Estimated by a model fitted to DFT

crystal; functional; remark; work of separation [J/m2]
Ga(010) bonded to YVO₄(110); ML-predicted r2SCAN+rVV10; this method failed a lab check: a work of adhesion's change between two substrates; 0.6
Ce(001) bonded to HfC(001); ML-predicted r2SCAN+rVV10; this method has passed no lab check, and failed one on pairs that react; 2.6
V₃Si(110) covered by Mo₃Al₂C(110); ML-predicted r2SCAN+rVV10; -; 5.4
Rh(110) covered by PtSe₂(0001); ML-predicted r2SCAN+rVV10; -; 1.9
LuNbO₄(010) covered by Sc₂C(0001); ML-predicted r2SCAN+rVV10; this method failed a lab check: work of separation; 1.8
P-6m2 TaN(11-20) on Pmmn TaNi3(100); ML-predicted r2SCAN+rVV10; -; 4.7
ScSb(100) covered by WB₂(0001); ML-predicted r2SCAN+rVV10; -; 2.9
Re(101̄0) covered by RuAl(100); ML-predicted r2SCAN+rVV10; -; 5.6
P63/mmc Cr2AlC(0001) on P4/nmm PbClF(001); ML-predicted r2SCAN+rVV10; this method failed a lab check: work of separation; 1
BaPdS₂(010) covered by VH₂(111); ML-predicted r2SCAN+rVV10; this method failed a lab check: work of separation; 0.6
I4/m Ta4N5(100) on Fm-3m LaS(100); ML-predicted r2SCAN+rVV10; -; 1.8
TiIr₃(100) covered by Ir₃Ge₇(100); ML-predicted r2SCAN+rVV10; -; 4.2
RbTbSe₂(101̄4) covered by CdTe(110); ML-predicted r2SCAN+rVV10; -; 0.4
F-43m ScPtSb(110) on Fd-3m Ge(110); ML-predicted r2SCAN+rVV10; -; 1.8
P6/mmm YB2(11-20) on Ibam V6Si5(011); ML-predicted r2SCAN+rVV10; -; 3.1
Fd-3m LaPt2(111) on Fm-3m Pd(100); ML-predicted r2SCAN+rVV10; -; 3.9